Machine-learning estimates for known or invented materials (not calculations).

ML-r2SCAN+rVV10 predicts that C9H8CuN4O3 (P-1) has an energy separation to the next conduction band of 0.21 eV.
ML-r²SCAN predicts that As1 Ho3 Ni1 (P6/mmm) has a Debye temperature of 225 K.
ML-r²SCAN gives As2 Ni1 Rh1 Y1 (P4/nmm) an ε_2^inter(2 eV) of 16.0.
ML-r2SCAN+U shifted to the HSE06 gap predicts that Nb1 O8 W3 (P2_1/m) has a direct absorption edge (α = 10 μm⁻¹) of 1.27 eV.